Machine-learning estimates, not calculations

Task: estimate the surrogate r²SCAN+rVV10 result for ZrTe3 (001) covered by TiB (101).
Answer: interfacial work of separation 2.5 J/m2

Task: estimate the surrogate r²SCAN+rVV10 result for β-Co (100) covered by MoC (10-10).
Answer: interfacial work of separation 5.4 J/m2

Task: estimate the surrogate r²SCAN+rVV10 result for Fm-3m CsH(110) on I-42d CuInS2(110).
Answer: interfacial work of separation 1.1 J/m2

Q: What does surrogate r²SCAN+rVV10 give for P63/mmc RhTe(10-10) on Pm-3m ZrRh3(100)?
A: The interfacial work of separation is 2.8 J/m2.